Machine-learning estimates, not calculations

- ferroelectric orthorhombic HfO<sub>2</sub>, Se<sub>O</sub>-Cr<sub>i</sub>: ML-estimated HSE E<sub>bind</sub> for (Se<sub>O</sub>–Cr<sub>i</sub>)<sup>3+</sup> from Se<sub>O</sub><sup>0</sup> + Cr<sub>i</sub><sup>3+</sup> (positive means attraction) 0.48 eV
- baddeleyite (ZrO<sub>2</sub>), Ba<sub>Zr</sub>-F<sub>O</sub>: ML-HSE E<sub>bind</sub> for (Ba<sub>Zr</sub>–F<sub>O</sub>)<sup>1-</sup> from Ba<sub>Zr</sub><sup>2-</sup> + F<sub>O</sub><sup>1+</sup> (positive means attraction) 0.9 eV
- β-Ga<sub>2</sub>O<sub>3</sub> (C2/m), I<sub>O</sub>-Ti<sub>Ga</sub>: ML-predicted HSE E<sub>bind</sub> for Fermi level at the host's own trapped hole's level (positive means attraction) -0.85 eV
- α-Al<sub>2</sub>O<sub>3</sub> (R-3c), Ca<sub>Al</sub>-Nb<sub>Al</sub>: ML-HSE E<sub>bind</sub> for (Ca<sub>Al</sub>–Nb<sub>Al</sub>)<sup>3-</sup> from Ca<sub>Al</sub><sup>1-</sup> + Nb<sub>Al</sub><sup>2-</sup> (positive means attraction) -0.47 eV
- 4H-SiC (P6<sub>3</sub>mc), Sn<sub>Si</sub>-Ti<sub>Si</sub>: ML-estimated HSE E<sub>bind</sub> for neutral defects (positive means attraction) -0.01 eV
- gallium nitride GaN, Sn<sub>Ga</sub>-Li<sub>i</sub>: surrogate HSE E<sub>bind</sub> for Fermi level at the conduction band minimum (positive means attraction) -0.13 eV